Estimates for ideal, clean interfaces

Formula; Method; Remark; Result
Ti5Si3(0001)/Rh2P(111) stack; ML-r2SCAN+rVV10; -; interface separation energy 3.8 J m-2
Sr3GeO(010)/SiO2(001) [P4_12_12] stack; ML-r2SCAN+rVV10; -; interface separation energy 3.2 J m-2
Im-3m Cr(110) on Fm-3m TaC(100); ML-r2SCAN+rVV10; -; interface separation energy 3.3 J m-2
Ti2InN(10-10)/W2C(101) stack; ML-r2SCAN+rVV10; -; interface separation energy 2.6 J m-2
Fe2B(001)/t-ZrO2(001) stack; ML-r2SCAN+rVV10; this method failed a lab check: work of separation; interface separation energy 2 J m-2
SrHfO3(010)/BiOI(001) stack; ML-r2SCAN+rVV10; -; interface separation energy 0.5 J m-2
film of Au(001) on Ni2B(101); ML-r2SCAN+rVV10; this method has passed no lab check, and failed one on pairs that react; work of interfacial separation per unit area 3 J m-2
ScTe(10-10)/CuAl2(110) stack; ML-r2SCAN+rVV10; -; interface separation energy 0.7 J m-2
P42/mnm CoGa3(001) on Fm-3m VN(100); ML-r2SCAN+rVV10; -; interface separation energy 1.8 J m-2
Ir3Si(101)/Cu3Au(111) stack; ML-r2SCAN+rVV10; -; interface separation energy 3.8 J m-2
PtIn2(111)/IrO2(101) stack; ML-r2SCAN+rVV10; -; interface separation energy 1.6 J m-2
Tc(10-10)/Bi2OS2(001) stack; ML-r2SCAN+rVV10; this method failed a lab check: work of separation; interface separation energy 2.2 J m-2
Ti5Si3(10-11)/PtGe(101) stack; ML-r2SCAN+rVV10; -; interface separation energy 3.7 J m-2
I4/mmm In(001) on Ia-3 AgSbF6(100); ML-r2SCAN+rVV10; this method failed a lab check: work of separation; interface separation energy 1 J m-2
MgB2(10-10)/W2C(101) stack; ML-r2SCAN+rVV10; -; interface separation energy 5.8 J m-2
HoHg(100)/LuNiSb(110) stack; ML-r2SCAN+rVV10; this method failed a lab check: work of separation; interface separation energy 2.4 J m-2
Pt(111)/RuO2(101) stack; ML-r2SCAN+rVV10; -; interface separation energy 1.9 J m-2
InTaO4(010)/Ta2O5(111) stack; ML-r2SCAN+rVV10; -; interface separation energy 1.8 J m-2
Ti3InN(100)/CoCr2O4(100) stack; ML-r2SCAN+rVV10; this method failed a lab check: work of separation; interface separation energy 4.4 J m-2
NbAu2(11-20)/LaFeO3(100) stack; ML-r2SCAN+rVV10; this method failed a lab check: work of separation; interface separation energy 1.6 J m-2
TaRu(101)/NbSe3(10-1) stack; ML-r2SCAN+rVV10; -; interface separation energy 1.9 J m-2
NiAl(110)/Si(100) stack; ML-r2SCAN+rVV10; this method failed a lab check: work of separation; interface separation energy 2.6 J m-2
P42/mnm MoO2(100) on Fm-3m PbS(111); ML-r2SCAN+rVV10; this method failed a lab check: work of separation; interface separation energy 0.5 J m-2
MgPSe3(0001)/PtF4(110) stack; ML-r2SCAN+rVV10; -; interface separation energy 0.3 J m-2
R-3m Ca2PI(0001) on P21/m PbTi3O7(001); ML-r2SCAN+rVV10; -; interface separation energy 0.2 J m-2
Fe(110)/AgGaTe2(103) stack; ML-r2SCAN+rVV10; this method failed a lab check: work of separation; interface separation energy 2.2 J m-2
Fd-3m ZrW2(100) on Fm-3m LaN(100); ML-r2SCAN+rVV10; this method failed a lab check: work of separation; interface separation energy 2.8 J m-2
InGaAs2(112) [zincblende (110)]/tetragonal PbTiO3(100) stack; ML-r2SCAN+rVV10; -; interface separation energy 0.7 J m-2
V3B2(100)/CuCrO2(11-20) stack; ML-r2SCAN+rVV10; this method failed a lab check: work of separation; interface separation energy 3.2 J m-2
CoSi2(110)/Ag2BaS2(0001) stack; ML-r2SCAN+rVV10; this method failed a lab check: work of separation; interface separation energy 1.2 J m-2
Au(111)/ZrRu(111) stack; ML-r2SCAN+rVV10; -; interface separation energy 3.4 J m-2
Ti(0001)/K2Pt(111) stack; ML-r2SCAN+rVV10; this method failed a lab check: work of separation; interface separation energy 2.1 J m-2